Estimates, from a fitted model

Columns: ML-estimated formation enthalpy [eV/atom]; ML-estimated Debye temperature θ_D [K]
Rb2SeBr6, -1.03 138
VLi2, 0.13 322
MgPt2, -0.60 268
Ir2MnGe, -0.36 249
Mo3Os0.25Ru0.75, 0.01 403
LaSiF7, -3.93 363
indium(III) chloride (InCl3), -1.40 166
GeTi, -0.68 473
Sn2P2O, -0.61 248
Fe2.69Ti0.31O4, -1.86 533
Bi3K (I4/mcm), -0.27 116
scandium difluoride (ScF2), -3.69 476
MnCl4, -0.97 188
Ca0.67Sr0.33MoO4, -2.66 379
ReS2O8, -1.39 246
Ga2Mn3, -0.19 392
Sn6Er6LaClO22, -2.95 462
GdRh3, -0.51 259
Cr2GeO4, -2.06 496
Cu4Ge3Se7, -0.30 241
Rh3Y5, -0.71 194
LaAl2.86Ni2.14, -0.59 415
Hf3Sc4S12, -1.98 305
MoAg2Co2Fe3O10, -1.44 365
Cr3LiSrAs3P, -0.64 303
TlCu, 0.09 158
LiLu(WO4)2, -2.67 328
Co3Mn2Er3K4S13, -1.44 244
FeCrO4, -1.72 472
Nb0.6Mn0.4N0.98, -1.05 569
RbCu, 0.15 119
Cr3B, -0.27 746